Machine-learning estimates, not calculations

{"compound": "CuSe₂(010)/Nb₃Te(100) junction", "method": "estimated r2SCAN+rVV10", "work of interfacial separation [J m-2]": 3.09}
{"compound": "NdGa₂(0001)/Ba₂ZrS₄(001) junction", "method": "estimated r2SCAN+rVV10", "remark": "this method failed a lab check: work of separation", "work of interfacial separation [J m-2]": 1.34}
{"compound": "Cu₂CdGeSe₄(001)/ThOTe(001) junction", "method": "estimated r2SCAN+rVV10", "work of interfacial separation [J m-2]": 0.49}
{"compound": "SrTiO₃(100)/KH(100) junction", "method": "estimated r2SCAN+rVV10", "work of interfacial separation [J m-2]": 1.8}
{"compound": "InP(111)B/RbDyS₂(0001) junction", "method": "estimated r2SCAN+rVV10", "work of interfacial separation [J m-2]": 0.48}
{"compound": "AgCuS(001)/BiI₃(0001) junction", "method": "estimated r2SCAN+rVV10", "work of interfacial separation [J m-2]": 0.3}
{"compound": "Mo(100)/RuAs₂(001) junction", "method": "estimated r2SCAN+rVV10", "remark": "this method failed a lab check: work of separation", "work of interfacial separation [J m-2]": 3.78}
{"compound": "Pnma IrSi(101) on Fddd TiSi2(001)", "method": "estimated r2SCAN+rVV10", "work of interfacial separation [J m-2]": 3.32}
{"compound": "Ti₅Al₂C₃(0001)/Ru₂Si(001) junction", "method": "estimated r2SCAN+rVV10", "work of interfacial separation [J m-2]": 4.98}
{"compound": "Sn(100)/Hf-terminated SrHfO₃(010) interface", "method": "estimated r2SCAN+rVV10", "remark": "this method failed a lab check: a work of adhesion's change between two substrates", "work of separation (WoS) [J m-2]": 0.71}
{"compound": "YNiBi(100)/hexagonal BN(0001) junction", "method": "estimated r2SCAN+rVV10", "work of interfacial separation [J m-2]": 0.47}
{"compound": "Fe₃Al₂Si₄(010)/Ta₃Al₂C(110) junction", "method": "estimated r2SCAN+rVV10", "work of interfacial separation [J m-2]": 3.72}
{"compound": "CdSnAs₂(110)/TaRuSb(110) junction", "method": "estimated r2SCAN+rVV10", "work of interfacial separation [J m-2]": 2.24}
{"compound": "NiAl(110) on RuSi(110) (caesium chloride structure)", "method": "estimated r2SCAN+rVV10", "remark": "this method has passed no lab check, and failed one on pairs that react", "work of separation (WoS) [J m-2]": 3.55}
{"compound": "NbPd₃(001)/CoPt(001) junction", "method": "estimated r2SCAN+rVV10", "work of interfacial separation [J m-2]": 6.06}
{"compound": "BaMoO₃(100)/TiB(210) junction", "method": "estimated r2SCAN+rVV10", "work of interfacial separation [J m-2]": 3.31}
{"compound": "PaIr₃(100)/SmRh(100) junction", "method": "estimated r2SCAN+rVV10", "work of interfacial separation [J m-2]": 4.95}
{"compound": "I4/mcm Cr5B3(101) on Fm-3m Al(110)", "method": "estimated r2SCAN+rVV10", "work of interfacial separation [J m-2]": 4.07}
{"compound": "NaHF₂(011̄2)/SiO₂(001) (I4̄2d) junction", "method": "estimated r2SCAN+rVV10", "work of interfacial separation [J m-2]": 1.93}
{"compound": "ScGe₂(010)/CoSn₂(100) junction", "method": "estimated r2SCAN+rVV10", "work of interfacial separation [J m-2]": 1.7}
{"compound": "Im-3m Fe(110) on Pm-3m Ni3Si(100)", "method": "estimated r2SCAN+rVV10", "work of interfacial separation [J m-2]": 5.11}
{"compound": "ThN(100)/YB₂(101̄1) junction", "method": "estimated r2SCAN+rVV10", "work of interfacial separation [J m-2]": 1.7}
{"compound": "Nb₃S₄(101̄0)/BaNiO₃(112̄0) junction", "method": "estimated r2SCAN+rVV10", "remark": "this method failed a lab check: work of separation", "work of interfacial separation [J m-2]": 1.3}
{"compound": "Tl(101̄1)/Ag₂F(011̄1) junction", "method": "estimated r2SCAN+rVV10", "work of interfacial separation [J m-2]": 1.12}